Formula & Symmetry & Case & Method & Average LTC at room temperature excluding isotope scattering, from r2SCAN Boltzmann transport calculations [W m⁻¹ K⁻¹] \\
\hline
Tl₂GdP₂S₇ & C2/m & temperature: 300 & ML-r²SCAN & 0.50 \\